Estimated by a model fitted to DFT

wurtzite gallium nitride, Sr replacing Ga neighboring Na replacing Ga by ML-predicted DFT-HSE06 (remark: shallow levels aren't counted) → ε(2-/3-) − E_v 1.92 eV